Estimated by a model fitted to DFT

{"compound": "Au(001)/Zr-terminated 211 MAX-type Zr2SnC(0001)", "method": "surrogate r²SCAN+rVV10", "remark": "this method has passed no lab check, and failed one on pairs that react", "work of separation [J/m²]": 4.2}
{"compound": "Y2C3(100) [I-43d]/MgS(100) [Fm-3m] interface", "method": "surrogate r²SCAN+rVV10", "remark": "this method failed a lab check: work of separation", "work of separation [J/m²]": 1}
{"compound": "HfO2(100) [Pca21]/TaON(100) [P21/c] interface", "method": "surrogate r²SCAN+rVV10", "work of separation [J/m²]": 3.2}
{"compound": "RbH(100) [Fm-3m]/MgTi2O5(001) [Cmcm] interface", "method": "surrogate r²SCAN+rVV10", "work of separation [J/m²]": 0.7}
{"compound": "Pm-3n V3Si(111) on P63/mmc ScAl3C3(0001)", "method": "surrogate r²SCAN+rVV10", "remark": "this method failed a lab check: work of separation", "work of separation [J/m²]": 3.1}
{"compound": "Y3Ge5(010) [Fdd2]/CoSi2(110) [Fm-3m] interface", "method": "surrogate r²SCAN+rVV10", "work of separation [J/m²]": 2.2}
{"compound": "NbGa3(101) [I4/mmm]/Ir4Si5(001) [P21/m] interface", "method": "surrogate r²SCAN+rVV10", "work of separation [J/m²]": 2.9}
{"compound": "CoSn2(101) [I4/mcm]/Ag3PO4(110) [P-43n] interface", "method": "surrogate r²SCAN+rVV10", "remark": "this method failed a lab check: work of separation", "work of separation [J/m²]": 1.5}
{"compound": "LaAlO3(110) [Pm-3m]/KF(100) [Fm-3m] interface", "method": "surrogate r²SCAN+rVV10", "work of separation [J/m²]": 0.5}
{"compound": "NbGe2(0001) [P6222]/Fe(110) [Im-3m] interface", "method": "surrogate r²SCAN+rVV10", "work of separation [J/m²]": 4}
{"compound": "YCu5(0001) [P6/mmm]/B13C2(0001) [R-3m] interface", "method": "surrogate r²SCAN+rVV10", "work of separation [J/m²]": 3.9}
{"compound": "R-3m Sr2NI(0001) on P63mc CdS(0001)A", "method": "surrogate r²SCAN+rVV10", "work of separation [J/m²]": 1.1}
{"compound": "GaAsO4(01-12) [P3121]/CsCl(110) [Pm-3m] interface", "method": "surrogate r²SCAN+rVV10", "work of separation [J/m²]": 0.3}
{"compound": "Be(0001) on YTaO4(−111) (M′-fergusonite structure)", "method": "surrogate r²SCAN+rVV10", "remark": "this method failed a lab check: a work of adhesion's change between two substrates", "work of separation [J/m²]": 0.9}
{"compound": "K2PdCl6(111) [Fm-3m]/Ac2O3(0001) [P-3m1] interface", "method": "surrogate r²SCAN+rVV10", "work of separation [J/m²]": 1.9}
{"compound": "P63/mmc CrSb(10-10) on Im-3m W(110)", "method": "surrogate r²SCAN+rVV10", "work of separation [J/m²]": 3.4}